Approximate values from a learned model for materials that may not exist (not first-principles results).

compound, theory, remark, estimated Tauc gap energy E_T [eV]
amorphous Zn42Cd36Sb15W7 oxide, ML-r²SCAN with HSE06's shift, a learned potential made the glass; this method failed a lab check, 2.53
a-Ta2O5-La2O3-Al2O3-SiO2 (molar ratio 44.4:25.9:14.8:14.8), ML-r²SCAN with HSE06's shift, a learned potential made the glass; this method failed a lab check, 5.04
a-Nb2O5-ZrO2 (molar ratio 48.1:51.9), ML-r²SCAN with HSE06's shift, a learned potential made the glass; this method failed a lab check, 4.25
a-In2O3-B2O3-WO3 (molar ratio 52.6:19.8:27.6), ML-r²SCAN with HSE06's shift, a learned potential made the glass; this method failed a lab check, 3.64
amorphous Hf87Mg8Cr5 oxide, ML-r²SCAN with HSE06's shift, a learned potential made the glass; this method failed a lab check, 4.59
a-La0.6Ba0.4O0.79N0.34, ML-r²SCAN with HSE06's shift, a learned potential made the glass; this method failed a lab check, 2.64
a-Al2O3-Na2O (molar ratio 83:17), ML-r²SCAN with HSE06's shift, a learned potential made the glass; this method failed a lab check, 5.30
a-La2O3-SiO2-HfO2-P2O5 (molar ratio 25.5:47:18.8:8.7), ML-r²SCAN with HSE06's shift, a learned potential made the glass; this method failed a lab check, 6.28
a-Ta2O5-PbO (molar ratio 72.4:27.6), ML-r²SCAN with HSE06's shift, a learned potential made the glass; this method failed a lab check, 4.43
a-Ta2O5-TiO2-SrO (molar ratio 25.8:45.3:28.9), ML-r²SCAN with HSE06's shift, a learned potential made the glass; this method failed a lab check, 4.38
a-La2O3-Ta2O5-SiO2 (molar ratio 48.3:18.3:33.3), ML-r²SCAN with HSE06's shift, a learned potential made the glass; this method failed a lab check, 5.32
a-Ag41Te34Pb25, ML-r²SCAN with HSE06's shift, a learned potential made the glass; this method failed a lab check, 1.04
amorphous Si96Mg4 oxynitride with 20% N, ML-r²SCAN with HSE06's shift, a learned potential made the glass; this method failed a lab check, 5.84
amorphous Al85As15 oxide, ML-r²SCAN with HSE06's shift, a learned potential made the glass; this method failed a lab check, 4.89
amorphous Zr49Ti46Ta5 oxide, ML-r²SCAN with HSE06's shift, a learned potential made the glass; this method failed a lab check, 4.24
a-Ta2O5-TeO2 (molar ratio 78.6:21.4), ML-r²SCAN with HSE06's shift, a learned potential made the glass; this method failed a lab check, 4.46